Output of a DFT surrogate for possibly hypothetical materials (not simulated directly).

compound, symmetry, theory, mean electron effective mass [electron masses]
Fe2CuC6S2O6F24, "Cmme, No. 67", ML-r2SCAN+rVV10, 33